## BiMnInO5 (Pbam), In and Mn on each other's sites, charge: 0
ML-r2SCAN+U results
defect formation energy E_form of a closely spaced antisite pair: 1.2 eV

## CaTaN2 (Pnma), Ta and Ca on each other's sites, charge: 0
ML-r2SCAN results
defect formation energy E_form of a closely spaced antisite pair: 2.7 eV

## orthorhombic PdSi (#62), Pd_Si + Si_Pd antisite pair, charge: 0
ML-r2SCAN results
defect formation energy E_form of a closely spaced antisite pair: 1.8 eV

## In4SnSe8 (I-4), In and Sn on each other's sites, charge: 0
ML-r2SCAN+rVV10 results
defect formation energy E_form of a closely spaced antisite pair: 0.3 eV

## rhombohedral Al3VZr2 (#166), V–Zr antisite pair, charge: 0
ML-r2SCAN results
defect formation energy E_form of a closely spaced antisite pair: 1.5 eV

## rhombohedral ZnCaS2 (#160), Ca_Zn + Zn_Ca antisite pair, charge: 0
ML-r2SCAN+rVV10 results
defect formation energy E_form of a closely spaced antisite pair: 0.4 eV

## RaC4N6 (Pnma), C and N on each other's sites, charge: 0
ML-r2SCAN+rVV10 results
defect formation energy E_form of a closely spaced antisite pair: 2.2 eV

## trigonal KB12N8 (#164), K_B + B_K antisite pair, charge: 0
ML-r2SCAN results
defect formation energy E_form of a closely spaced antisite pair: 7.5 eV